# Approximate values from a learned model for possibly hypothetical materials

La₃Ti₃Ir₂Rh₄ in C2/m, monoclinic | ML-DFT (r2SCAN) | lowest principal unscreened plasma frequency: 2.4 eV
BaLaAgY in P4mm | ML-DFT (r2SCAN) | lowest principal unscreened plasma frequency: 1.7 eV
Zr₂₅Si₅Ni₄B₆ in Pca2₁, orthorhombic | ML-DFT (r2SCAN) | lowest principal unscreened plasma frequency: 1.2 eV
Cu₂Au₂Si₃ in Cmcm, orthorhombic | ML-DFT (r2SCAN) | lowest principal unscreened plasma frequency: 3.3 eV
BaMgBi₂ in I4/mmm, tetragonal | ML-r2SCAN+rVV10 | lowest principal unscreened plasma frequency: 0.4 eV
Hf₆Zn₅Mo in P-6m2, hexagonal | ML-DFT (r2SCAN) | lowest principal unscreened plasma frequency: 2.0 eV
Ti5NbGa2CoRu5 in Cm | ML-DFT (r2SCAN) | lowest principal unscreened plasma frequency: 1.9 eV
Zr₂CoAg in P4/mmm, tetragonal | ML-DFT (r2SCAN) | lowest principal unscreened plasma frequency: 2.8 eV
IrRh₂Sn₄ in I4/mmm, tetragonal | ML-DFT (r2SCAN) | lowest principal unscreened plasma frequency: 3.9 eV
V₈Co₂Ir₃Rh₃ in I4/mmm, tetragonal | ML-DFT (r2SCAN) | lowest principal unscreened plasma frequency: 2.7 eV
La2GaPt in Amm2 | ML-DFT (r2SCAN) | lowest principal unscreened plasma frequency: 2.6 eV
Ba₃Mg₂Pd₄ in C2/m, monoclinic | ML-DFT (r2SCAN) | lowest principal unscreened plasma frequency: 2.5 eV